Predictions of a model fitted to DFT for known or invented materials (not calculations):

Compound, Space group, System, Method, Remark, Result
ScRhIrSi2, I-4m2, "neutral Rh vacancy, Rh-rich", ML-DFT-r2SCAN, -, formation energy 2.5 eV
Sn2ScTe3, P-3m1, "neutral Te vacancy, Te-rich", ML-r²SCAN+D4, -, formation energy 2.2 eV
crystalline MoZrC2 on amorphous ZrO2, -, -, ML-DFT-r2SCAN, a learned potential made the glass, unrelaxed work of adhesion 2.0 J m⁻²
orthorhombic IrSb2O5, "Pbcn, #60", (311) surface, ML-r²SCAN+rVV10, -, work function φ 5.1 eV
rhombohedral Ba2La4Hf3Cd3O17, "R-3, #148", -, "ML-r²SCAN, averaged at 300 K, over all directions", -, average hole effective mass 2.2 m₀
Zr2NiOsSb2, P-4m2, -, ML-DFT-r2SCAN, -, predicted energy band gap 0.7 eV
Al(100) contact to 1L-ZrS3, -, -, ML-r²SCAN+rVV10 with HSE06 band edges, this method failed a lab check, n-type SBH 0.1 eV
"interface of InP with In0.125Al0.875As0.625Sb0.375, (001) orientation, at the in-plane lattice constant of InP", -, -, ML-HSE06 with spin–orbit coupling, this method failed a lab check, band offset VBM(InP) − VBM(In0.125Al0.875As0.625Sb0.375) -0.4 eV
orthorhombic FrMnBr3, "Pnma, #62", "(101) surface, from the bulk band edges", ML-DFT-HSE06, -, ionization energy 6.7 eV
monoclinic NaLuH3BP2O10, "C2/c, #15", -, ML-DFT-r2SCAN, -, conduction-band effective mass 0.5 m₀
cubic LaPt2, "Fd-3m, #227", -, ML-DFT-r2SCAN, -, electron-phonon resistivity at 300 K 30 micro-ohm cm
3C-Ag, -, dilute Sb impurity, ML-DFT-r2SCAN, -, heat of solution ΔH_sol from the pure element 0.2 eV
orthorhombic AlGaN2(010) [wurtzite (10-10)] with an orthorhombic Sr2Nb2O7(010) overlayer, -, -, ML-r²SCAN+rVV10 with HSE06 band edges, -, band offset VBM(Sr2Nb2O7) − VBM(AlGaN2) -2.2 eV
"amorphous silicon boron oxynitride (B/(Si+B) = 0.13, N/(N+O) = 0.09)", -, -, ML-r²SCAN+rVV10, a learned potential made the glass, volumetric mass density 2.2 g cm⁻³
rhombohedral KLa2SbO6, "R3, #146", -, ML-DFT-r2SCAN, -, conduction-band effective mass 0.6 m₀
Cu3Au(111)/SiO2(111) (α-cristobalite structure) stack, -, -, ML-r²SCAN+rVV10, this method failed a lab check, interfacial work of separation 0.6 J m⁻²